| Compound | Symmetry | Case | Theory | Remark | Result |
|---|---|---|---|---|---|
| orthorhombic MnCu6Sn | Amm2 | - | ML-r2SCAN meta-GGA | - | plasma frequency 5.07 eV |
| a-SiO2/(Mg,Pr)O_x/a-HfO2 (Mg:Pr = 50:50 in the interlayer) | - | - | ML-r2SCAN meta-GGA | a learned potential made the glass; this method failed a lab check; the HfO2 is largely crystalline | threshold shift -0.495 V |
| Tc2O7 | Cmc21 | (150) surface | ML-r2SCAN meta-GGA | - | ionization energy 8.81 eV |
| tetragonal BaTiO3(110) grown on K2NiF4-type Ba2ZrS4(001) | - | - | ML-r2SCAN+rVV10 | this method failed a lab check | work of separation 0.79 J/m² |
| rhombohedral Zr2TaC2 | R-3m | - | ML-HSE06 hybrid DFT | - | estimated band gap 0.00 eV |
| cubic MgAl2O4(110)/CrVO4-type InVO4(011) heterojunction, fit 2 | - | - | ML-r2SCAN+rVV10 with HSE06 band edges | - | valence offset (film less substrate) 0.36 eV |
| PbPr2PdO7 | Imma, no. 74 | Pd on the Pr site | ML-r2SCAN with HSE06 band edges | further charges may be stable; 4f levels left out | transition level above valence band (+1/0) 0.87 eV |
| orthorhombic CoC2 | Fddd | - | ML-r2SCAN meta-GGA | - | bulk modulus 284 GPa |
| TiPt8/ZnO(10-10) interface | - | - | ML-r2SCAN meta-GGA | - | interface energy 0.96 J/m² |
| tetragonal MgRh2B2C | I4/mmm | V_Rh[0] defect, in the rhodium-rich limit | ML-r2SCAN meta-GGA | - | formation energy 2.22 eV |
| CrB-type NiB(010) grown on orthorhombic YCrO3(100) | - | - | ML-r2SCAN+rVV10 | this method failed a lab check | work of separation 1.42 J/m² |
| rhombohedral Cd2YTaO6 | R-3 | - | ML-r2SCAN meta-GGA | without LO-TO splitting | highest zone-center phonon 779 cm⁻¹ |
| amorphous Ag7Si49Te44 | - | - | ML-r2SCAN+rVV10 | a learned potential made the glass | Young's modulus 38.2 GPa |
| orthorhombic Hf6Zr4C6N3 | Fmm2 | (101) face | ML-r2SCAN meta-GGA | - | work function 2.96 eV |
| orthorhombic RaCu2O3 | Cmmm | (101) face, from the bulk band edges | ML-HSE06 hybrid DFT | - | ionization energy 4.80 eV |
| tetragonal KGeAlO4 | I-4 | V_Ge defect | ML-HSE06 hybrid DFT | further charges may be stable | transition level above valence band (0/-1) 3.23 eV |
| a-SiO2/(Ti,B)O_x/a-HfO2 (Ti:B = 75:25 in the interlayer) | - | - | ML-r2SCAN meta-GGA | a learned potential made the glass; this method failed a lab check; the HfO2 is largely crystalline | threshold shift -0.097 V |
| NbPt2/Si(001) interface | - | - | ML-r2SCAN meta-GGA | - | interface energy -0.03 J/m² |
| Pr0.9Hf0.1O1.55–Si interface | - | - | ML-r2SCAN with hybrid band edges | a learned potential made the glass; this method failed a lab check; 4f levels left out | electron barrier 1.69 eV |
| amorphous As37Se44Te19 | - | - | ML-r2SCAN meta-GGA | a learned potential made the glass | static dielectric constant 15.0 |
| cubic Ni8RuS8 | Fm-3m | - | ML-r2SCAN meta-GGA | - | estimated band gap 0.00 eV |
| monoclinic TaFeNi | C2/m | (001) face | ML-r2SCAN meta-GGA | - | work function 4.56 eV |
| monoclinic Gd4Se3S4 | C2/m | - | ML-r2SCAN+rVV10 | - | hole mass 1.08 m_e |
| orthorhombic ScF2Ni | Cmcm | (010) face | ML-RPBE | - | adsorption energy of H by RPBE 0.11 eV |